Machine-learning estimates, not calculations

We ran ML-predicted r2SCAN+rVV10 on the cubic LuRh2(100)/t-ZrO2(001) interface (remark: this method failed a lab check: work of separation) and found that its ideal work of separation is 2.18 J/m².
When the tetragonal Pd4Se(001)/pyrochlore Bi2Ru2O7(100) interface is calculated with ML-predicted r2SCAN+rVV10, the ideal work of separation is 2.12 J/m².
We ran ML-predicted r2SCAN+rVV10 on the hexagonal Cd(0001)/6H SiC(0001)B interface (remark: this method failed a lab check: work of separation) and found that its ideal work of separation is 2.15 J/m².
When the cubic YMg(110)/chalcopyrite AgAlTe2(110) interface is calculated with ML-predicted r2SCAN+rVV10 (remark: this method failed a lab check: work of separation), the ideal work of separation is 1.51 J/m².
When the CsCl-type VTc(110)/A15 Nb3Te(111) interface is calculated with ML-predicted r2SCAN+rVV10, the ideal work of separation is 3.97 J/m².
When a film of Ti(0001) on HfGeO4(001) is calculated with ML-predicted r2SCAN+rVV10 (remark: this method failed a lab check: a work of adhesion's change between two substrates), the ideal work of separation is 4.24 J/m².
We ran ML-predicted r2SCAN+rVV10 on a film of CuPd(110) on ThO2(111) (remark: this method failed a lab check: a work of adhesion's change between two substrates) and found that its ideal work of separation is 1.15 J/m².
We ran ML-predicted r2SCAN+rVV10 on the rhombohedral NaRhO2(10-14)/cubic MgSe2(110) interface and found that its ideal work of separation is 1.12 J/m².
We ran ML-predicted r2SCAN+rVV10 on the tetragonal MoSi2(101)/rhombohedral RbLuS2(10-14) interface (remark: this method failed a lab check: work of separation) and found that its ideal work of separation is 0.7 J/m².
When the scheelite-type CaWO4(101)/trigonal Sm2O2S(0001) interface is calculated with ML-predicted r2SCAN+rVV10, the ideal work of separation is 1.03 J/m².
When R-3m KTbS2(10-14) on Fd-3m Ge(110) is calculated with ML-predicted r2SCAN+rVV10, the ideal work of separation is 0.64 J/m².
When the cubic ScAl3(110)/tetragonal CuAlSe2(110) interface is calculated with ML-predicted r2SCAN+rVV10 (remark: this method failed a lab check: work of separation), the ideal work of separation is 1.62 J/m².
When TiN(001) on BeO(10−10) (wurtzite structure) is calculated with ML-predicted r2SCAN+rVV10 (remark: this method failed a lab check: a work of adhesion's change between two substrates), the ideal work of separation is 0.74 J/m².
When Fd-3m TiW(100) [bcc (100)] on Fm-3m YH2(111) is calculated with ML-predicted r2SCAN+rVV10, the ideal work of separation is 2.25 J/m².
We ran ML-predicted r2SCAN+rVV10 on the tetragonal Bi2O2Se(101)/tetragonal RbN3(101) interface and found that its ideal work of separation is 0.38 J/m².
We ran ML-predicted r2SCAN+rVV10 on Pmmn Ag3Sn(001) on Pm-3m SrTiO3(100) (remark: this method failed a lab check: work of separation) and found that its ideal work of separation is 0.75 J/m².
When the cementite-type Cr3C(001)/tetragonal CoPt(101) interface is calculated with ML-predicted r2SCAN+rVV10, the ideal work of separation is 5.01 J/m².
We ran ML-predicted r2SCAN+rVV10 on a film of La(111) on Ti5Si3(10−10) (remark: this method has passed no lab check, and failed one on pairs that react) and found that its ideal work of separation is 2.7 J/m².
We ran ML-predicted r2SCAN+rVV10 on a film of Ga(010) on KCl(001) (remark: this method failed a lab check: a work of adhesion's change between two substrates) and found that its ideal work of separation is 0.27 J/m².
When the cubic Ti2C(111)/trigonal IrGe4(0001) interface is calculated with ML-predicted r2SCAN+rVV10, the ideal work of separation is 4.39 J/m².
When R-3m PdCoO2(0001) on C2/m MnPS3(001) is calculated with ML-predicted r2SCAN+rVV10 (remark: this method failed a lab check: work of separation), the ideal work of separation is 2.19 J/m².
We ran ML-predicted r2SCAN+rVV10 on the orthorhombic YGe(010)/hexagonal NaO(10-10) interface (remark: this method failed a lab check: work of separation) and found that its ideal work of separation is 1.42 J/m².
We ran ML-predicted r2SCAN+rVV10 on the cubic Ca(111)/cubic PtAl(110) interface and found that its ideal work of separation is 2.77 J/m².
When the cubic PtAl(111)/monoclinic TaSe3(10-1) interface is calculated with ML-predicted r2SCAN+rVV10, the ideal work of separation is 1.02 J/m².
When Pm-3m LaB6(111) on P63/mmc Ti3Al(0001) is calculated with ML-predicted r2SCAN+rVV10, the ideal work of separation is 3.98 J/m².
We ran ML-predicted r2SCAN+rVV10 on a film of Cu3Au(111) on SnO2(100) (remark: this method failed a lab check: a work of adhesion's change between two substrates) and found that its ideal work of separation is 1.27 J/m².
When F-43m ZnS(110) on R3c BiFeO3(11-20) is calculated with ML-predicted r2SCAN+rVV10, the ideal work of separation is 1.23 J/m².
We ran ML-predicted r2SCAN+rVV10 on the tetragonal Hf2Ge(101)/rhombohedral Bi(01-15) interface and found that its ideal work of separation is 1.68 J/m².
We ran ML-predicted r2SCAN+rVV10 on the cubic YbHg(110)/tetragonal ThOS(001) interface (remark: this method failed a lab check: work of separation) and found that its ideal work of separation is 1.14 J/m².
When the L12 Ni3Si(100)/rhombohedral Bi(01-15) interface is calculated with ML-predicted r2SCAN+rVV10, the ideal work of separation is 2.27 J/m².
When the hexagonal BaAg5(10-10)/body-centered cubic Ta(110) interface is calculated with ML-predicted r2SCAN+rVV10, the ideal work of separation is 2.75 J/m².
We ran ML-predicted r2SCAN+rVV10 on the cubic KZnF3(100)/monoclinic NdSe2(100) interface and found that its ideal work of separation is 1.02 J/m².